Surrogate-model predictions

rutile (titania), complex formed by strontium replacing titanium and a carbon interstitial (Sr_Ti–Cᵢ); surrogate HSE06 hybrid DFT; binding energy (positive if they attract) (Sr_Ti(-2) + C_i(+1) → Sr_Ti–C_i(-1)) 0.38 eV
θ-aluminum oxide, interstitial cobalt diffusion, q=+3; ML-predicted HSE06 hybrid DFT; migration barrier 1.44 eV
β-silicon carbide, complex formed by phosphorus replacing carbon and a cobalt interstitial (P_C–Coᵢ); ML-predicted HSE06 hybrid DFT (remark: shallow levels aren't counted); transition level above valence band (+3/+2) 0.1 eV
monoclinic HfZrO₄ (HZO) [Pc], complex formed by tungsten replacing zirconium and a vacancy on the hafnium sublattice (W_Zr–V_Hf), modeled as an ordered alloy; ML-HSE06 hybrid DFT; binding energy (positive if they attract) (W_Zr(+1) + v_Hf(-4) → W_Zr–v_Hf(-3)) 1.1 eV
monoclinic hafnia, complex formed by indium replacing hafnium and a vanadium interstitial; ML-estimated HSE06 hybrid DFT; binding energy (positive if they attract) (In_Hf(-1) + vanadium_i(-1) → In_Hf–vanadium_i(-2)) 0.17 eV
zinc-blende ZnSe [F-43m], Cu on Zn's site next to interstitial O; estimated HSE06 hybrid DFT; binding energy (positive if they attract) (Cu_Zn(-1) + O_i(0) → Cu_Zn–O_i(-1)) 0.15 eV
orthorhombic Si₂N₂O (disilicon dinitride oxide) [Cmc2₁], complex formed by arsenic replacing silicon and gallium replacing silicon (As_Si–Ga_Si); surrogate HSE06 hybrid DFT (remark: shallow levels aren't counted); transition level above valence band (+1/0) 0.2 eV
2H-molybdenum disulphide, complex formed by a sulfur-on-molybdenum antisite defect and titanium replacing molybdenum (S_Mo–Ti_Mo); ML-HSE06 hybrid DFT; binding energy (positive if they attract) (S_Mo(0) + Ti_Mo(0) → S_Mo–Ti_Mo(0)) 0.45 eV
rutile germania, interstitial arsenic diffusion, q=+3; ML-r2SCAN meta-GGA; migration barrier 2.02 eV
CuAu-type GaInAs₂, complex formed by a vacancy on the arsenic sublattice and a copper interstitial (V_As–Cuᵢ), modeled as an ordered alloy; ML-HSE06 hybrid DFT; binding energy (positive if they attract) (between neutral defects) 0.5 eV
GaAs (gallium(III) arsenide), complex formed by selenium replacing arsenic and a beryllium interstitial (Se_As–Beᵢ); estimated HSE06 hybrid DFT (remark: shallow levels aren't counted); transition level below conduction band (+3/+1) 0.89 eV
ZrO2 [P42/nmc], Sn migration by the vacancy mechanism, tetragonal, on Zr's site, paired with a vacancy of Zr, charge -4; ML-estimated r2SCAN meta-GGA; migration barrier 2.87 eV
zinc-blende ZnS [F-43m], complex formed by tantalum replacing zinc and a vacancy on the sulfur sublattice (Ta_Zn–V_S); surrogate HSE06 hybrid DFT; binding energy (positive if they attract) (between neutral defects) 1.16 eV
β-gallium(III) oxide [C2/m], complex formed by calcium replacing gallium and a nitrogen interstitial (Ca_Ga–Nᵢ); estimated HSE06 hybrid DFT; binding energy (positive if they attract) (Ca_Ga(0) + N_i(+2) → Ca_Ga–N_i(+2)) 0.83 eV
AlAs (aluminum arsenide), complex formed by a vacancy on the arsenic sublattice and a fluorine interstitial (V_As–Fᵢ); surrogate HSE06 hybrid DFT; binding energy (positive if they attract) (v_As(+1) + F_i(+1) → v_As–F_i(+2)) 1.98 eV
hexagonal lanthana, diffusion of oxygen-site chlorine via oxygen vacancies, q=+1; estimated r2SCAN meta-GGA; migration barrier 2.5 eV
wurtzite GaN [P63mc], Br on N's site next to interstitial Li; ML-estimated HSE06 hybrid DFT; binding energy (positive if they attract) (Fermi level at the conduction band's bottom) 0.23 eV
cubic calcium fluoride, complex formed by carbon replacing fluorine and sodium replacing calcium (C_F–Na_Ca); ML-estimated HSE06 hybrid DFT; binding energy (positive if they attract) (C_F(+1) + Na_Ca(-1) → C_F–Na_Ca(0)) 1.01 eV
monoclinic InGaZnO₄ (IGZO) [P2/m], complex formed by arsenic replacing zinc and lithium replacing zinc (As_Zn–Li_Zn), modeled as an ordered alloy; ML-HSE06 hybrid DFT; binding energy (positive if they attract) (As_Zn(+1) + Li_Zn(-1) → As_Zn–Li_Zn(0)) 0.49 eV
ordered zinc-blende SiGe, interstitial silver diffusion, q=0; ML-r2SCAN meta-GGA; migration barrier 0.45 eV
wurtzite AlN [P63mc], Ga on Al's site next to interstitial Li; ML-HSE06 hybrid DFT; binding energy (positive if they attract) (Ga_Al(0) + Li_i(-1) → Ga_Al–Li_i(-1)) 0.59 eV
tetragonal rutile stannic oxide, complex formed by iron replacing tin and a nickel interstitial (Fe_Sn–Niᵢ); ML-HSE06 hybrid DFT (remark: shallow levels aren't counted); transition level above valence band (+1/0) 2.55 eV
2H-tungsten diselenide [P6₃/mmc], complex formed by copper replacing tungsten and fluorine replacing selenium (Cu_W–F_Se); ML-HSE06 hybrid DFT; binding energy (positive if they attract) (Cu_W(-2) + F_Se(+1) → Cu_W–F_Se(-1)) 1.88 eV
cuprite copper(I) oxide, complex formed by manganese replacing copper and tantalum replacing copper (Mn_Cu–Ta_Cu); ML-predicted HSE06 hybrid DFT; binding energy (positive if they attract) (Mn_Cu(+1) + Ta_Cu(+2) → Mn_Cu–Ta_Cu(+3)) -0.72 eV
WC-type tantalum mononitride, diffusion of nitrogen-site gold via nitrogen vacancies; ML-r2SCAN meta-GGA; migration barrier 4.9 eV
h-BN [P63/mmc], F on N's site next to Zn on B's site; estimated HSE06 hybrid DFT (remark: shallow levels aren't counted); transition level below conduction band (0/-1) 1.46 eV
ZnTe [F-43m], interstitial C next to interstitial H; surrogate HSE06 hybrid DFT (remark: shallow levels aren't counted); transition level above valence band (+1/-1) 0.97 eV
Ge (germanium), complex formed by an aluminum substitutional and a vanadium interstitial; ML-predicted HSE06 hybrid DFT; binding energy (positive if they attract) (Al_Ge(-1) + vanadium_i(+1) → Al_Ge–vanadium_i(0)) 0.6 eV
β-silicon nitride, complex formed by niobium replacing silicon and selenium replacing nitrogen (Nb_Si–Se_N); ML-HSE06 hybrid DFT; binding energy (positive if they attract) (Nb_Si(-1) + Se_N(+1) → Nb_Si–Se_N(0)) 1.57 eV
CdTe (cadmium telluride), interstitial germanium diffusion, q=+4; estimated HSE06 hybrid DFT; migration barrier 1.38 eV
2H-WS2 [P63/mmc], Re on W's site next to interstitial N; ML-predicted HSE06 hybrid DFT; binding energy (positive if they attract) (Re_W(+1) + N_i(-1) → Re_W–N_i(0)) 0.97 eV
alpha-quartz SiO2 [P3221], Cu on Si's site next to interstitial Cu; ML-predicted HSE06 hybrid DFT (remark: shallow levels aren't counted); transition level below conduction band (-2/-4) 0.11 eV